Within ML-r²SCAN, Sc4Ir3Ru in P4/mmm is found to have a bulk modulus of 175 GPa.
CaZn4S5 in I-4m2 (300 K) was studied in ML-r²SCAN, where its isotopically pure lattice thermal conductivity equals 7.3 W/(m K).
The Ga_Be defect in Be2GaO2N in Cmc2_1 was studied in ML-HSE06 (remark: further charges may be stable), where its transition level above valence band (+1/0) equals 5.02 eV.
Na(110) on Si-ended La2SiO5(010) (X1 oxyorthosilicate structure) was studied in ML-r2SCAN+rVV10 (remark: this method failed a lab check), where its work of separation equals 0.55 J/m².
46.3La2O3·37.4TiO2·16.3Nb2O5 glass was studied in ML-r2SCAN with HSE06's shift (remark: a learned potential made the glass; this method failed a lab check), where its predicted Tauc gap equals 4.61 eV.
Within ML-r2SCAN+rVV10, Y15Ge8Te3S7 in P-6c2 is found to have a bulk modulus of 78 GPa.
Ga2ZrO5 in Cmcm was studied in ML-r²SCAN, where its mean electron effective mass equals 0.42 electron masses.
Ca2Pd4Ga3Sn in P-4m2 was studied in ML-r²SCAN, where its plasma frequency equals 4.83 eV.
an InP (111)B/BaZnO2 (10-10) stack was studied in ML-r2SCAN+rVV10 with HSE06 band edges, where its valence offset (film less substrate) equals 1.54 eV.
In2SbO4F in P21 was studied in ML-r2SCAN+rVV10, where its predicted band gap equals 2.30 eV.
Within ML-r²SCAN, MgTa2O6 in Pbcn is found to have an electronic permittivity by r2SCAN of 4.29.
Within ML-HSE06 with spin–orbit coupling, In0.0625Ga0.9375As/GaAs on GaAs(001) (remark: this method failed a lab check) is found to have an electron barrier from the first layer into the second of 0.09 eV.
Ni4Be3Bi in P4/nmm was studied in ML-HSE06, where its predicted band gap equals 0.00 eV.
Within ML-r²SCAN, Ba3YAl8 in R3m is found to have a shear modulus of 36.9 GPa.
a BaGeF6 (01-12)/SiO2 (101) (P4_12_12) stack was studied in ML-r2SCAN+rVV10 with HSE06 band edges, where its valence offset (film less substrate) equals -1.29 eV.
Pr3Cu2NiAg3(20-1) surface in C2/m was studied in ML-RPBE, where its adsorption energy of O by RPBE equals -1.76 eV.